Estimated by a model fitted to DFT

With estimated r2SCAN+rVV10, we obtain for Pnma Ni2Ge(101) on Fm-3m ScS(100) a work of separation of 1.89 J/m².